These calculated values have been blurred a little, so none is exact.

Result for the silicon-vacancy pair (Si_La–V_La) in hexagonal lanthana (P-3m1, no. 164) (remark: the host may rearrange around Si_La–v_La(0); Si_La–v_La can rearrange into a lower defect; the host may rearrange around v_La(0)), approximate HSE06 level, pair binding energy (> 0 is attractive) for neutral defects: about 4.73 eV.
For migration of the arsenic interstitial in monoclinic hafnia (1- charge state), the approximate r2SCAN migration barrier ΔE_m in all three dimensions (upper limit) is 2.4 eV.
Turning to Ga on Sn's site next to Ta on Sn's site in rutile SnO2 (P42/mnm), the approximate r2SCAN E_rel (lowest found at r = 4.76 Å, q = 0, zero at the nearest pair) amounts to 0.29 eV.
In approximate r2SCAN+rVV10, the ideal work of separation associated with the Ag(001)/ZrSi2(111) interface is 1.66 J m⁻².
Here the (0/+2) charge transition level above the VBM for the fluorine-hydrogen pair (F_O–H_i) in α-aluminum oxide (R-3c, no. 167) is given by approximate PBE0 as about 5.6 eV.
The value we adopt for the approximate r2SCAN+rVV10 with HSE06 band edges electron barrier from the bottom layer into the top layer of WSeTe on PtTeSe (remark: unreliable, as it has next to no gap) is 1.2 eV.
For an a-Zr0.7Sr0.3O1.7/4H-SiC gate stack (remark: a learned potential made the glass; this method failed a lab check: barrier for electrons), the approximate r2SCAN with hybrid band edges electron tunneling barrier is about 0.45 eV.
Estimated metastable (+1/+2) charge transition level below the CBM for the oxygen-sulfur pair (O_N–S_N) in cubic boron nitride (approximate HSE06): 1.58 eV.
For the fluorine-zinc pair (F_O–Zn_Ga) in monoclinic gallium(III) oxide, the pair binding energy (> 0 is attractive) for neutral defects at the approximate HSE06 level of theory is 4.4 eV.
For the tungsten–vacancy pair moving on the gold sublattice in fcc gold, approximate r2SCAN gives the binding energy between a solute atom and a vacancy (positive if favourable) as about 0.00 eV.
For the Ir(Sb) alloy at 750 K, the approximate r2SCAN strongest segregation energy is about -1.22 eV.
Method: approximate HSE06; property: metastable (+1/+2) charge transition level below the CBM; structure: the hydrogen-hydrogen pair (H_i–H_i) in zinc-blende ZnS (F-43m, no. 216); value: about 0.63 eV.
